Machine-learning estimates, not calculations

Q: What does ML-r2SCAN+rVV10 give for the orthorhombic TlAgTe(001)/trigonal ZrS2(0001) interface?
A: The work of separation is 0.3 J m-2.

Task: estimate the ML-r2SCAN+rVV10 result for the hexagonal Ta2AlC(0001)/cubic Li(110) interface.
Answer: work of separation 2.5 J m-2

Task: estimate the ML-r2SCAN+rVV10 result for P4/mmm CoPt(100) on Pm-3n W(111).
Answer: work of separation 5.7 J m-2

Task: estimate the ML-r2SCAN+rVV10 result for the trigonal Zr5Te6(10-10)/orthorhombic CaH2(001) interface (remark: this method failed a lab check: work of separation).
Answer: work of separation 0.5 J m-2